These calculated values have been blurred a little, so none is exact

m-HfO2, nearest-neighbor pair of a vacant Hf site and F on the O site
functional: approximate HSE06
remark: the host may rearrange around F_O–v_Hf(0); the host may rearrange around v_Hf(-1)
association energy for F_O(+1) + v_Hf(-1) → F_O–v_Hf(0): 0.98 eV

wurtzite AlN, Hf on Al's site next to interstitial H
functional: approximate HSE06
binding energy for Hf_Al(+1) + H_i(-1) → Hf_Al–H_i(0): 0.94 eV

wurtzite GaN, Cd-on-Ga substitution with Fe on the Ga sublattice as its nearest neighbour
functional: approximate HSE06
binding energy with the Fermi level at the conduction band's bottom: 0 eV